monoclinic AuSc3N [C2/c, #15], neutral nitrogen vacancy, nitrogen-rich environment by ML-DFT-r2SCAN → formation energy 4.64 eV
tetragonal SnHgCu2S4 [I-42m, #121], neutral mercury vacancy, mercury-rich environment by ML-DFT-r2SCAN → formation energy 0.99 eV
triclinic C12H8MgN8O2 [P-1, #2], neutral nitrogen vacancy, nitrogen-rich environment by ML-r2SCAN+rVV10 → formation energy 2.15 eV
monoclinic W10C7 [C2/m, #12], neutral carbon vacancy, carbon-rich environment by ML-DFT-r2SCAN → formation energy 0.17 eV
hexagonal ZrSi2 (zirconium disilicide) [P6222, #180], neutral silicon vacancy, silicon-rich environment by ML-DFT-r2SCAN → formation energy 1.68 eV
cubic Y2Ge2O7 (yttrium digermanate) [Fd-3m, #227], neutral oxygen vacancy, oxygen-rich environment by ML-DFT-r2SCAN → formation energy 5.46 eV
tetragonal ZrMg2O4 [P4122, #91], neutral oxygen vacancy, oxygen-rich environment by ML-DFT-r2SCAN → formation energy 7.00 eV
ThFe2Si2 [I4/mmm], neutral Si vacancy, Si-rich by ML-DFT-r2SCAN → formation energy 3.13 eV
face-centered cubic palladium, neutral lattice vacancy, palladium-rich environment by ML-DFT-r2SCAN → formation energy 1.16 eV
Rh2Ba [Pnma], neutral Ba vacancy, Ba-rich by ML-DFT-r2SCAN → formation energy 2.47 eV
AlGe2N3 [Pca21], neutral N vacancy, N-rich by ML-DFT-r2SCAN → formation energy 3.30 eV
hexagonal Al9Mn2Y [P6/mmm, #191], neutral manganese vacancy, manganese-rich environment by ML-DFT-r2SCAN → formation energy 1.63 eV
cubic Mn8Fe5 [I-43m, #217], neutral iron vacancy, iron-rich environment by ML-DFT-r2SCAN → formation energy 1.26 eV
monoclinic ZnBa3TeAs2O10 [P21, #4], neutral zinc vacancy, zinc-rich environment by ML-DFT-r2SCAN → formation energy 5.15 eV
orthorhombic IrSc3C [Cmcm, #63], neutral carbon vacancy, carbon-rich environment by ML-DFT-r2SCAN → formation energy 0.93 eV
Sr2GeN2 [Cmce], neutral N vacancy, N-rich by ML-DFT-r2SCAN → formation energy 1.40 eV